Estimated by a model fitted to DFT

HfO2 in Pca21, complex of an extra, interstitial Be atom and a K atom at an interstitial site by ML-estimated HSE06 (remark: shallow levels aren't counted) -> +1/-1 ionization level above the VBM 5.19 eV
C in Fd-3m, N_C-Cu_i complex by ML-predicted HSE06 (remark: shallow levels aren't counted) -> location of ε(+2/+1) above the valence band edge 0.94 eV